Machine-learning estimates, not calculations

crystal, space group, system, theory, remark, result
monoclinic HfO2, P21/c, N on the O site paired with a Mn_i interstitial, ML-HSE06, shallow levels aren't counted, +1/0 charge-state transition energy above the VBM 3.12 eV
monoclinic ZrO2, P21/c, complex of Hf occupying one Zr site and an extra Fe atom between lattice sites at nearest-neighbour separation, ML-predicted HSE06, shallow levels aren't counted, transition level above valence band (0/-1) 5.02 eV